Estimated by a model fitted to DFT

At the ML-predicted DFT-HSE06 level, Zn_Si-Ag_Si in elemental silicon (Si) (remark: shallow levels aren't counted) shows a trap level Et − Ev (−/0) of 0.42 eV. At the ML-predicted DFT-HSE06 level, Cu_Zn-Cd_Zn in zinc(II) selenide (ZnSe) (remark: shallow levels aren't counted) shows a trap level Et − Ev (0/+) of 0.06 eV.